RhHfAg4Ru2 (Amm2); ML-r²SCAN; sunlight absorbed by an opaque piece 37 %
ordered LaGe0.5Si0.5 (P21/m); ML-r²SCAN; sunlight absorbed by an opaque piece 52 %